Estimates from a network trained on simulations for real and hypothetical materials (not calculations):

monoclinic Ba₁₆Ni₈PdRu₇Te₄₈ (space group Cm) was studied in ML-DFT (r2SCAN), where its single-crystal elastic constant C11 equals 56 GPa.
Within ML-DFT (r2SCAN), orthorhombic Hf₄RuSb₂Sn₂Ti₃ (space group Pmn2₁) is found to have a single-crystal elastic constant C11 of 207 GPa.
tetragonal CaS₂Sn (space group P4/nmm) was studied in ML-r²SCAN+rVV10, where its single-crystal elastic constant C11 equals 105 GPa.
Within ML-DFT (r2SCAN), monoclinic Ba₄Ca (space group C2/m) is found to have a single-crystal elastic constant C11 of 17 GPa.